Compound; Space group; System; Method; Remark; Result
lutetium sesquioxide (Lu₂O₃); P3̄m1, No. 164; S-for-O substitution, at the allowed chemical potentials that minimize its formation energy; ML-r²SCAN with HSE06 band edges; further charges may be stable; energy of defect formation with the Fermi level at the gap centre 1.52 eV
RbNa₂BO₃; Pmmn, No. 59; Sr-for-Rb substitution, at the allowed chemical potentials that minimize its formation energy; ML-r²SCAN with HSE06 band edges; further charges may be stable; energy of defect formation with the Fermi level at the gap centre 0.07 eV
BiSc(BO₃)₂; R3̄, No. 148; H interstitial, at the allowed chemical potentials that minimize its formation energy; ML-r²SCAN with HSE06 band edges; further charges may be stable; energy of defect formation with the Fermi level at the gap centre 1.29 eV
Y2SO6; P212121; F on O's site, in the growth that favours it most; ML-r²SCAN with HSE06 band edges; further charges may be stable; energy of defect formation with the Fermi level at the gap centre 1.19 eV
Rb₂Re₃Se₆; C2/c, No. 15; Mn-for-Re substitution; an ML model of the study of a defect (r²SCAN+rVV10, against HSE06's band edges); further charges may be stable; defect formation energy at mid-gap under the most favorable growth conditions 0.94 eV
Sr₆SeS₅; C2/m, No. 12; F-for-Se substitution, at the allowed chemical potentials that minimize its formation energy; ML-r²SCAN+rVV10 with HSE06 band edges; further charges may be stable; energy of defect formation with the Fermi level at the gap centre -0.43 eV
LiY₂SbO₆; R3, No. 146; Li on the Y site, at the allowed chemical potentials that minimize its formation energy; ML-r²SCAN with HSE06 band edges; further charges may be stable; energy of defect formation with the Fermi level at the gap centre 1.02 eV
CdCaTe₂; R3m, No. 160; Te vacancy, at the allowed chemical potentials that minimize its formation energy; ML-r²SCAN+rVV10 with HSE06 band edges; further charges may be stable; energy of defect formation with the Fermi level at the gap centre 1.78 eV